Within ML-r2SCAN, YPtCu [Imm2] is found to have an electrical resistivity at 300 K of 21 μΩ·cm.

monoclinic Sn$_{2}$AsO$_{4}$ [C2/c, no. 15] was studied in ML-r2SCAN+U, where its formation energy equals -1.4 eV/atom.